Predictions of a model fitted to DFT for real and hypothetical materials.

[ML-HSE06+SOC] Ga0.8125Al0.1875As–Ga0.875In0.125As heterointerface, (110) orientation, at the in-plane lattice constant of AlP0.375Sb0.625 (remark: this method failed a lab check): hole barrier from the first layer into the second = -0.07 eV
[ML-HSE06+SOC] GaSb0.8125As0.1875–CdSe0.9375S0.0625 heterointerface, (001) orientation, at the in-plane lattice constant of GaSb (remark: this method failed a lab check): hole barrier from the first layer into the second = 1.39 eV
[ML-HSE06+SOC] Ga0.0625Al0.9375Sb–Ga0.6875In0.3125Sb heterointerface, (110) orientation, at the in-plane lattice constant of InAs (remark: this method failed a lab check): hole barrier from the first layer into the second = -0.53 eV
[ML-HSE06+SOC] Ga0.8125In0.1875As–Al0.6875In0.3125As heterointerface, (001) orientation, at the in-plane lattice constant of GaAs (remark: this method failed a lab check): hole barrier from the first layer into the second = 0.32 eV
[ML-HSE06+SOC] Ga0.8125In0.1875As–CdTe0.0625S0.9375 heterointerface, (001) orientation, at the in-plane lattice constant of ZnSe (remark: this method failed a lab check): hole barrier from the first layer into the second = 1.06 eV
[ML-HSE06+SOC] Si0.0625Ge0.9375/Ge on GaAs(001) (remark: this method failed a lab check): hole barrier from the first layer into the second = -0.06 eV
[ML-HSE06+SOC] ZnS0.5625Se0.125Te0.3125–ZnTe0.125Se0.875 heterointerface, (001) orientation, at the in-plane lattice constant of ZnSe0.875Te0.125 (remark: this method failed a lab check): hole barrier from the first layer into the second = 0.13 eV
[ML-HSE06+SOC] Ga0.25Al0.75Sb–InSb0.25As0.75 heterointerface, (001) orientation, at the in-plane lattice constant of GaSb (remark: this method failed a lab check): hole barrier from the first layer into the second = 0.02 eV
[ML-HSE06+SOC] GaP–AlSb0.3125As0.6875 heterointerface, (001) orientation, at the in-plane lattice constant of In0.75Al0.25As (remark: this method failed a lab check): hole barrier from the first layer into the second = 0.13 eV
[ML-HSE06+SOC] CdTe0.375S0.625–MgTe0.1875Se0.8125 heterointerface, (001) orientation, at the in-plane lattice constant of ZnTe (remark: this method failed a lab check): hole barrier from the first layer into the second = 0.68 eV
[ML-HSE06+SOC] In0.25Al0.3125Ga0.4375N–Ga0.4375Al0.5625N heterointerface, (10−10) orientation, at the in-plane lattice constant of GaN (remark: this method failed a lab check): hole barrier from the first layer into the second = 0.31 eV
[ML-HSE06+SOC] Ga0.875Al0.125As–In0.25Ga0.75As0.75Sb0.25 heterointerface, (001) orientation, at the in-plane lattice constant of GaAs (remark: this method failed a lab check): hole barrier from the first layer into the second = -0.56 eV